Surrogate-model predictions

At the ML-predicted HSE06 hybrid DFT level, Cuᵢ–B_Mg in rock salt magnesium oxide shows a binding energy Eb (B_Mg′ + Cuᵢ′ -> (B_Mg–Cuᵢ)′′, > 0 is attractive) of 2.84 eV.
At the ML-estimated HSE06 hybrid DFT level, Mnᵢ–B_C in diamond (carbon) shows a binding energy Eb (neutral pair from neutral constituents, > 0 is attractive) of 5.64 eV.
At the ML-HSE06 hybrid DFT level, Beᵢ–Ga_O in beta-gallium oxide (space group C2/m) shows a binding energy Eb (Ga_O′ + Beᵢ× -> (Ga_O–Beᵢ)′, > 0 is attractive) of 1.44 eV.
At the ML-estimated HSE06 hybrid DFT level, Mg_Sn–Ag_Sn in rutile tin dioxide (space group P4₂/mnm) shows a binding energy Eb (Fermi energy at mid-gap, > 0 is attractive) of 0.7 eV.
At the estimated HSE06 hybrid DFT level, Ti_Si–Ti_Si in 4H-silicon carbide shows a binding energy Eb (Ti_Si′ + Ti_Si× -> (Ti_Si–Ti_Si)′, > 0 is attractive) of 0.28 eV.
According to ML-predicted HSE06 hybrid DFT, N_O–Cl_O in zircon (ZrSiO₄) has a binding energy Eb (Cl_O• + N_O•••• -> (Cl_O–N_O)•••••, > 0 is attractive) of -0.94 eV.
At the ML-estimated HSE06 hybrid DFT level, W_Ge–Ru_Si in zinc blende Si₀.₅Ge₀.₅ (atomically ordered alloy) shows a binding energy Eb (Fermi energy at the conduction band edge, > 0 is attractive) of 0.9 eV.
At the surrogate HSE06 hybrid DFT level, V_In–P_O in c-indium oxide shows a binding energy Eb (P_O× + V_In× -> (P_O–V_In)×, > 0 is attractive) of 5.34 eV.
According to ML-estimated HSE06 hybrid DFT, P_Sr–Ge_Ti in antiferrodistortive strontium titanate has a binding energy Eb (Ge_Ti× + P_Sr••• -> (Ge_Ti–P_Sr)•••, > 0 is attractive) of 0.11 eV.
According to estimated r2SCAN meta-GGA, interstitial lutetium diffusion in monoclinic hafnium oxide (space group P2₁/c) (q=+3) has a migration barrier of 2.26 eV.
According to estimated HSE06 hybrid DFT, Ti_W–Re_W in 2H-tungsten disulfide has a binding energy Eb (Re_W• + Ti_W′′ -> (Re_W–Ti_W)′, > 0 is attractive) of 0.98 eV.
At the ML-estimated r2SCAN meta-GGA level, interstitial lanthanum diffusion in tetragonal zirconia (space group P4₂/nmc) (q=+3) shows a migration barrier of 2.39 eV.
At the surrogate HSE06 hybrid DFT level, Crᵢ–Ga_Si in sinoite (disilicon dinitride oxide) shows a binding energy Eb (Ga_Si′ + Crᵢ× -> (Ga_Si–Crᵢ)′, > 0 is attractive) of 0.31 eV.
According to surrogate HSE06 hybrid DFT, P_Ga–As_Ga in wurtzite gallium nitride (space group P6₃mc) has a binding energy Eb (Fermi energy at the valence band edge, > 0 is attractive) of -1.74 eV.
According to ML-HSE06 hybrid DFT, Ge on Zn's site next to In on Zn's site in zinc-blende ZnSe (space group F-43m) has a binding energy Eb (neutral pair from neutral constituents, > 0 is attractive) of 0.19 eV.
According to ML-predicted HSE06 hybrid DFT, P on B's site next to interstitial O in BN (space group F-43m) (remark: shallow levels aren't counted) has a (2−/−) CTL below the CBM of 0.36 eV.
At the surrogate r2SCAN meta-GGA level, interstitial palladium diffusion in zinc blende gallium antimonide (space group F-43m) (q=+1) shows a migration barrier of 0.22 eV.
At the ML-estimated HSE06 hybrid DFT level, Cᵢ–Mg_Sc in cubic scandium oxide shows a binding energy Eb (Mg_Sc′ + Cᵢ•••• -> (Mg_Sc–Cᵢ)•••, > 0 is attractive) of 1.95 eV.
At the estimated HSE06 hybrid DFT level, Nᵢ–Cᵢ in hafnium silicate (space group I4₁/amd) shows a binding energy Eb (Cᵢ• + Nᵢ′ -> (Cᵢ–Nᵢ)×, > 0 is attractive) of 2.79 eV.
According to ML-HSE06 hybrid DFT, Ti_Al–Fe_Al in wurtzite aluminum nitride (space group P6₃mc) has a binding energy Eb (neutral pair from neutral constituents, > 0 is attractive) of 1.01 eV.
At the ML-HSE06 hybrid DFT level, a vacancy of O next to interstitial C in theta-Al2O3 (space group C2/m) (remark: shallow levels aren't counted) shows a (−/0) CTL above the VBM of 5.26 eV.
At the ML-predicted HSE06 hybrid DFT level, Gaᵢ–Ti_Ga in zinc blende gallium phosphide (space group F-43m) shows a binding energy Eb (Ti_Ga× + Gaᵢ• -> (Ti_Ga–Gaᵢ)•, > 0 is attractive) of 0.71 eV.
According to ML-predicted HSE06 hybrid DFT, Ag on Si's site next to S on Si's site in diamond cubic Si (space group Fd-3m) (remark: shallow levels aren't counted) has a (−/0) CTL above the VBM of 0.94 eV.
According to surrogate r2SCAN meta-GGA, interstitial manganese diffusion in zinc blende boron arsenide (space group F-43m) (q=0) has a migration barrier of 1.81 eV.